Surrogate-model predictions for real and hypothetical materials:

ML-HSE06 with spin–orbit coupling predicts that an Al₀.₉₃₇₅Ga₀.₀₆₂₅As₀.₅₆₂₅P₀.₄₃₇₅/InₓGa₁₋ₓAs (x = 0.3125) heterostructure grown on InP(110) (remark: this method failed a lab check) has a hole barrier from the first layer into the second of -0.53 eV.

ML-r2SCAN+rVV10 with HSE06 band edges predicts that CuAu (101) on a LiYF₄ (101) substrate has an electron barrier of 4.54 eV.

ML-r2SCAN with hybrid band edges gives amorphous Si₂N₂O₉ on a Si₃Ge substrate (remark: a learned potential made the glass; this method failed a lab check) an electron barrier of 2.36 eV.

ML-r2SCAN with HSE06's shift predicts that amorphous Si–B–O–N (31 at.% Si, 7.8 at.% B, 36.1 at.% O and 25.1 at.% N) (remark: a learned potential made the glass; this method failed a lab check) has an estimated Tauc gap of 5.24 eV.

ML-r2SCAN gives SrHf2Zr2Cu9Sb2Pd5 (space group Cmcm) an energy of formation of -0.46 eV/atom.

ML-HSE06 predicts that Nb_Ca in columbite calcium metaniobate (remark: further charges may be stable) has a transition level above valence band (0/-1) of 4.59 eV.

ML-HSE06 with spin–orbit coupling gives a Si₁₋ₓGeₓ (x = 0.875)/InₓAl₁₋ₓP (x = 0.75) heterostructure grown on InP(001) (remark: this method failed a lab check) a hole barrier from the first layer into the second of 1.07 eV.

ML-r2SCAN+rVV10 predicts that amorphous B₂₈La₁₂O₆₀ (remark: a learned potential made the glass) has a Young's modulus of 64 GPa.